Estimated by a model fitted to DFT

With ML-r2SCAN+rVV10, we obtain for cubic Fe₃Si(111)/hexagonal SrIn₂P₂(0001) (remark: this method failed a lab check: work of separation) an interface separation energy of 3.2 J/m2.